{"compound": "La2Y2CrGeAsSe", "space_group": "P2/m", "method": "ML-r2SCAN", "interband ε2 (2 eV)": 10.6}
{"compound": "Ba1 Fe2 Sc3 Y3", "space_group": "P6̄2m", "method": "ML-r2SCAN", "interband ε2 (2 eV)": 17.4}
{"compound": "Mo7 Sr1 Zn5", "space_group": "Imm2", "method": "ML-r2SCAN", "interband ε2 (2 eV)": 27.8}
{"compound": "ZrNi5Ga", "space_group": "P4/mmm", "method": "ML-r2SCAN", "interband ε2 (2 eV)": 35.4}
{"compound": "Al1 Pt1 Sr1", "space_group": "P2₁3", "method": "ML-r2SCAN", "interband ε2 (2 eV)": 15.7}
{"compound": "Mn2 Rh1", "space_group": "Cmcm", "method": "ML-r2SCAN", "interband ε2 (2 eV)": 31.6}
{"compound": "ScY2As3", "space_group": "Immm", "method": "ML-r2SCAN+rVV10", "interband ε2 (2 eV)": 11.7}
{"compound": "La2Mg7Zn2GeN3", "space_group": "P4", "method": "ML-r2SCAN", "interband ε2 (2 eV)": 13.4}
{"compound": "Al1 V5 Zr4", "space_group": "P4/mmm", "method": "ML-r2SCAN", "interband ε2 (2 eV)": 21.0}
{"compound": "Ca2 Ir4 Sn3 Sr1", "space_group": "P4̄m2", "method": "ML-r2SCAN", "interband ε2 (2 eV)": 16.8}
{"compound": "Ga1 La1 O1 Zn1", "space_group": "F4̄3m", "method": "ML-r2SCAN", "interband ε2 (2 eV)": 17.6}
{"compound": "Co1 Ga1 Pt2", "space_group": "Fm3̄m", "method": "ML-r2SCAN", "interband ε2 (2 eV)": 19.8}
{"compound": "In1 Mg11 Y1", "space_group": "C2/m", "method": "ML-r2SCAN", "interband ε2 (2 eV)": 22.4}
{"compound": "Co1 Cu1 Fe1 Ga1 Ru1", "space_group": "Pmmm", "method": "ML-r2SCAN", "interband ε2 (2 eV)": 23.9}
{"compound": "Sc2MgAg", "space_group": "P4/mmm", "method": "ML-r2SCAN", "interband ε2 (2 eV)": 12.9}
{"compound": "Al8 Mg1 Ti2", "space_group": "R3̄", "method": "ML-r2SCAN", "interband ε2 (2 eV)": 28.3}
{"compound": "SrLa3", "space_group": "P-6m2", "method": "ML-r2SCAN", "interband ε2 (2 eV)": 18.9}
{"compound": "C3 Hf2 W1", "space_group": "P3̄m1", "method": "ML-r2SCAN", "interband ε2 (2 eV)": 10.6}
{"compound": "Cu2 Hf1 In1 Nb3 Te12", "space_group": "P6̄m2", "method": "ML-r2SCAN+rVV10", "interband ε2 (2 eV)": 9.7}
{"compound": "Pb2Ga2Te", "space_group": "R-3m", "method": "ML-r2SCAN", "interband ε2 (2 eV)": 32.3}
{"compound": "ordered CaAl₀.₅In₁.₅", "space_group": "Cmmm", "method": "ML-r2SCAN", "interband ε2 (2 eV)": 18.9}
{"compound": "Ag3 Ga4 Sn13 Y14", "space_group": "R3", "method": "ML-r2SCAN", "interband ε2 (2 eV)": 21.3}
{"compound": "Au1 Ni1 Ti1", "space_group": "P4/nmm", "method": "ML-r2SCAN", "interband ε2 (2 eV)": 25.0}
{"compound": "ScAuRh2", "space_group": "Cmcm", "method": "ML-r2SCAN", "interband ε2 (2 eV)": 24.5}
{"compound": "Mn2 Ni1 Pd5", "space_group": "I4/mmm", "method": "ML-r2SCAN", "interband ε2 (2 eV)": 21.9}
{"compound": "Cu2 Mg1 Sr2", "space_group": "Immm", "method": "ML-r2SCAN", "interband ε2 (2 eV)": 7.6}
{"compound": "Bi1 C1 Y3", "space_group": "P4/mbm", "method": "ML-r2SCAN", "interband ε2 (2 eV)": 8.3}
{"compound": "Nb5Mo4Mn", "space_group": "P4/mmm", "method": "ML-r2SCAN", "interband ε2 (2 eV)": 24.3}
{"compound": "Al4 Mg1 Sn1", "space_group": "C2/m", "method": "ML-r2SCAN", "interband ε2 (2 eV)": 28.0}
{"compound": "Ca2 Ge1 Hg1", "space_group": "Fm3̄m", "method": "ML-r2SCAN", "interband ε2 (2 eV)": 14.9}
{"compound": "Sc8SeSO6", "space_group": "Amm2", "method": "ML-r2SCAN", "interband ε2 (2 eV)": 8.6}
{"compound": "ordered LaAlIn₀.₅Ga₀.₅", "space_group": "P3m1", "method": "ML-r2SCAN", "interband ε2 (2 eV)": 17.1}